Machine-learning estimates, not calculations

| Formula | Theory | Remark | W_sep [J/m2] |
|---|---|---|---|
| YSb(100) on top of Pd3Te2(010) | ML-estimated r²SCAN+rVV10 | - | 1.43 |
| ferroelectric orthorhombic HfO2(110) on top of cubic CdSe(110) | ML-estimated r²SCAN+rVV10 | - | 0.78 |
| Ni(111) on top of SrHg(100) | ML-estimated r²SCAN+rVV10 | - | 2.49 |
| Pm-3m FeNi3(111) on R-3 MgPdF6(0001) | ML-estimated r²SCAN+rVV10 | this method failed a lab check: work of separation | 2.67 |
| Ag(111) on Ga-ended Ti2GaC(0001) (211 MAX structure) | ML-estimated r²SCAN+rVV10 | this method has passed no lab check, and failed one on pairs that react | 2.14 |
| Ba(110)/β-NaFeO2-structured LiGaO2(010) | ML-estimated r²SCAN+rVV10 | this method failed a lab check: a work of adhesion's change between two substrates | 1.68 |
| NbPd3(101) on top of IrO2(101) | ML-estimated r²SCAN+rVV10 | - | 5.43 |
| Fe3O4(100) on top of MgGeP2(001) | ML-estimated r²SCAN+rVV10 | this method failed a lab check: work of separation | 1.33 |
| YbSi2(11-20) on top of TaB2(10-12) | ML-estimated r²SCAN+rVV10 | - | 2.77 |
| Ir3Si(001) on top of RuGe(100) | ML-estimated r²SCAN+rVV10 | this method failed a lab check: work of separation | 4.01 |
| NbFeSb(110) on top of LuPO4(100) | ML-estimated r²SCAN+rVV10 | - | 1.21 |
| Ru(10-11) on top of ThSiO4(100) | ML-estimated r²SCAN+rVV10 | this method failed a lab check: work of separation | 1.33 |
| F-43m SiGe(110) on R-3 SbI3(01-12) | ML-estimated r²SCAN+rVV10 | - | 0.75 |
| TiB2(0001) on top of Ag(111) | ML-estimated r²SCAN+rVV10 | - | 3.72 |
| cubic GeTe(111) on top of PbS(100) | ML-estimated r²SCAN+rVV10 | - | 0.36 |
| HfRu(110) on top of MgAl2O4(110) | ML-estimated r²SCAN+rVV10 | this method failed a lab check: work of separation | 2 |